{"compound": "La2Se3", "space_group": "Fddd", "system": "missing selenium atom (V_Se), in the growth environment that most promotes this defect", "method": "ML-r2SCAN+rVV10 with HSE06 band edges", "remark": "further charges may be stable", "formation energy ΔEf with the Fermi level at the center of the bandgap [eV]": 0.46}
{"compound": "CaSc2HfTe6", "space_group": "C2/m", "system": "lanthanum on the tellurium site (La_Te), in the growth environment that most promotes this defect", "method": "ML-r2SCAN with HSE06 band edges", "remark": "further charges may be stable", "formation energy ΔEf with the Fermi level at the center of the bandgap [eV]": 2.51}